Machine-learning estimates, not calculations

hexagonal La2O3 [P-3m1], Si on O's site next to interstitial Mn; estimated HSE06; pairing energy (Si_O′′ + Mnᵢ′ → (Si_O–Mnᵢ)′′′, > 0 is attractive): 0.43 eV
monoclinic ZrO2 [P21/c], Na on Zr's site next to interstitial F; surrogate HSE06; pairing energy (Na_Zr′ + Fᵢ′ → (Na_Zr–Fᵢ)′′, > 0 is attractive): 1.53 eV
β-gallium oxide, Si-S pair (Si_O–S_O); surrogate HSE06; pairing energy (Fermi level at the host's own trapped hole's level, > 0 is attractive): -3.3 eV
wurtzite gallium nitride [P6₃mc], W-Al pair (W_Ga–Al_Ga); ML-predicted HSE06; pairing energy (neutral pair from neutral constituents, > 0 is attractive): -0.01 eV
diamond cubic silicon [Fd3̄m], H-Fe pair (Hᵢ–Feᵢ); ML-HSE06; pairing energy (Feᵢ• + Hᵢ′ → (Feᵢ–Hᵢ)×, > 0 is attractive): 1.53 eV
CaF2 [Fm-3m], Zr migration by the vacancy mechanism, fluorite-type, on Ca's site, paired with a vacancy of Ca, charge -2; ML-estimated HSE06; migration barrier: 2.38 eV
theta-alumina, Zn-Te pair (Zn_Al–Te_O); estimated HSE06; pairing energy (Te_O× + Zn_Al′ → (Te_O–Zn_Al)′, > 0 is attractive): 0.48 eV
3C-silicon carbide, Sc-Be pair (Sc_C–Be_Si); estimated HSE06; pairing energy (neutral pair from neutral constituents, > 0 is attractive): 3.87 eV